- HgCu7TeI7 (R3m, rhombohedral): ML-r²SCAN formation energy -0.19 eV per atom
- SnRh4Y (F-43m, cubic): ML-r²SCAN formation energy -0.51 eV per atom
- Fe8Bi10O27 (Cm, monoclinic): ML-r²SCAN+U formation energy -1.48 eV per atom
- Sn3Ag2Zn4 (C2/m): ML-r²SCAN formation energy 0.08 eV per atom
- MgCs2Te2 (Ibam, orthorhombic): ML-r²SCAN formation energy -1.28 eV per atom
- La5Mn4Ga5O3 (I4/mmm): ML-r²SCAN+rVV10 formation energy -1.43 eV per atom
- thortveitite-type V2Cd2O7: ML-GGA-PBEsol formation energy -2.01 eV per atom
- Ta6Zr3YO14 (Imm2, orthorhombic): ML-r²SCAN formation energy -2.96 eV per atom
- Ta6Se10S5Cl12 (P3m1, trigonal): ML-r²SCAN+rVV10 formation energy -1.11 eV per atom
- AlScAg2O4 (Cmc21, orthorhombic): ML-HSE06 formation energy -2.11 eV per atom
- W2K3Fr3F16 (Cmmm, orthorhombic): ML-r²SCAN+U formation energy -2.99 eV per atom
- GaNbHfGe3 (C2, monoclinic): ML-r²SCAN formation energy -0.39 eV per atom
- GaPt2Pd (P21/m, monoclinic): ML-r²SCAN formation energy -0.47 eV per atom
- Ir4GaCa4Li3O24 (P-4m2, tetragonal): ML-r²SCAN formation energy -1.42 eV per atom
- MgSe (C2/c, monoclinic): ML-r²SCAN+D4 formation energy -1.41 eV per atom
- Nb2TaIn2C6 (Cmmm, orthorhombic): ML-r²SCAN formation energy -0.10 eV per atom